Estimates, from a fitted model

Columns: ML-estimated thermal conductivity [W/(cm K)]; ML-estimated θ_D [kelvins]; ML-estimated formation enthalpy [eV/atom]
Au₃Cl₇ 0.0127, 123, -0.29
Ce₀.₉₄La₀.₀₆OSbSe₂ 0.0075, 213, -1.8
CdBi2F8 0.0076, 258, -2.4
Si₀.₉₇Sn₀.₀₃Sb₃ 0.0469, 213, 0.01
SiTe₂O₆ 0.0319, 332, -1.8
Cd0.81Sr0.19F2 0.0154, 319, -2.8
Li4SnS4 (Pnma) 0.0250, 330, -1.2
KSrAlO₃ 0.0216, 419, -3.0
CeCu₄P₁₂ 0.0494, 453, -0.39
LiSbW₃O₁₁ 0.0159, 314, -2.1
CuCr₁.₅Sn₀.₅S₄ 0.0149, 319, -0.73
Ag₃NbS₃.₇₈Se₀.₂₂ 0.0077, 181, -0.52
Ca₂Sc₂CdSb₂P₂ 0.0212, 284, -1.1
AgBiO₂ 0.0175, 192, -0.8
C₂O₄N₄W₃ 0.090, 293, -0.9
Lu₁₁GeB₃O₂₃ 0.0275, 407, -3.5
Sb0.25Al0.87S0.98In0.9 0.0439, 233, -0.71
Tl14AuS2 0.082, 89.5, -0.09
Co₀.₈₆Fe₂.₁₄O₄ 0.081, 527, -1.6
Lu₄PdMg 0.054, 189, -0.40
Pb₀.₇Sn₀.₃S 0.0069, 204, -0.50
Er2MgS4 (I-42d) 0.0293, 273, -2.1
K₅Rb₂AsO₆ 0.0086, 252, -1.7
Co₀.₇Ni₂.₃Sn₂Te₂ (R3̄m, no. 166) 0.139, 240, -0.27